Properties predicted by machine learning for real and hypothetical materials

Formula, Space group, Case, Functional, Remark, Result
monoclinic La6Ga11TaO28, "C2, no. 5", -, ML-r2SCAN+rVV10, -, effective mass of a hole (m*h) 8.8 m_e
orthorhombic BaPbO2, "Cmcm, no. 63", "diffusion of interstitial oxygen, ion charge: -2, path: the easiest", ML-HSE06 on a learned potential's paths, -, diffusion energy barrier 0.75 eV
orthorhombic Na5TlO4, "Pbca, no. 61", -, ML-r2SCAN+rVV10, -, me* 0.40 m_e
monoclinic Ag2Se(11-1) surface, "P2_1/c, no. 14", -, ML-RPBE, -, valence band maximum below the vacuum level 5.31 eV
SrMoO4 (001) (scheelite type)–Os (0001) interface, -, -, ML-r2SCAN+rVV10, this method failed a lab check, W_sep 0.97 J m⁻²
"amorphous SiO2/HfO2 with a mixed-oxide dipole layer (50% Nb, 50% Ti)", -, -, ML-DFT-r2SCAN, a learned potential made the glass; this method failed a lab check; the HfO2 is largely crystalline, threshold voltage shift -0.164 V
B-ended MgB2 (0001) (aluminium diboride type)–Nb (110) interface, -, -, ML-r2SCAN+rVV10, this method failed a lab check, W_sep 6.40 J m⁻²
tetragonal KMgSb, "P4/nmm, no. 129", missing potassium atom, ML-r2SCAN+rVV10 with HSE06 band edges, further charges may be stable, trap level Et − Ev (0/1-) 0.04 eV